1. CaMg2Sb2(0001) [P-3m1] deposited on As2Te3(001) [C2/m]: ML-r2SCAN+rVV10 with HSE06 band edges valence-band edge of the film above that of the substrate 0.5 eV
2. Si(110) [Fd-3m] deposited on K2HgO2(001) [I4/mmm], lattice match 2: ML-r2SCAN+rVV10 with HSE06 band edges valence-band edge of the film above that of the substrate 0.2 eV